Output of a DFT surrogate for materials that may not exist:

We ran ML-r2SCAN with HSE06 band edges on the point defect O_i in Sr3Sc2O6 (R-3c) (remark: further charges may be stable) and found that its transition level above valence band (0/-1) is 2.12 eV. We ran ML-DD-RSH-CAM on the point defect v_N in SrSi7N10 (Pc) (remark: further charges may be stable) and found that its transition level above valence band (0/-1) is 4.06 eV. When the point defect N_S in CdGaSN (Pca21) is calculated with ML-DD-RSH-CAM (remark: further charges may be stable), the transition level above valence band (0/-1) is 1.05 eV. We ran ML-hybrid DFT (HSE06) on Se vacancy in K2SeS4 (Pnma) (remark: further charges may be stable) and found that its transition level above valence band (0/-1) is 2.17 eV. When the point defect v_As in SiSbAs (Pbam) is calculated with ML-hybrid DFT (HSE06) (remark: further charges may be stable), the transition level above valence band (0/-1) is 0.59 eV. We ran ML-r2SCAN with HSE06 band edges on Hf on Ta's site in Ba2ScTaO6 (Fm-3m) (remark: further charges may be stable) and found that its transition level above valence band (0/-1) is 0.67 eV. When Al on Hf's site in Sr6CaHf(BO3)6 (R-3) is calculated with ML-hybrid DFT (HSE06) (remark: further charges may be stable), the transition level above valence band (0/-1) is 0.77 eV. When the point defect C_Sb in KCdSb (P4/nmm) is calculated with ML-r2SCAN+rVV10 with HSE06 band edges (remark: further charges may be stable), the transition level above valence band (0/-1) is 0.19 eV.